## BaPdGa3 (I4mm)
ML-r²SCAN results
ωp,max: 5.36 eV

## hexagonal Cu2SnZr4S (P-6m2)
ML-r²SCAN results
ωp,max: 3.21 eV

## trigonal Sn4Zr3InSr2 (P3)
ML-r²SCAN results
ωp,max: 2.23 eV

## Nb6V2Cu (P-1)
ML-r²SCAN results
ωp,max: 3.54 eV

## tetragonal Ca4SnY2Si3 (P-4m2)
ML-r²SCAN results
ωp,max: 2.71 eV

## orthorhombic ScBa2 (Pnma)
ML-r²SCAN results
ωp,max: 1.46 eV

## orthorhombic MgAg3Li (Cmcm)
ML-r²SCAN results
ωp,max: 7.63 eV

## Ca2Mg2Fe15 (R-3m)
ML-r²SCAN results
ωp,max: 3.61 eV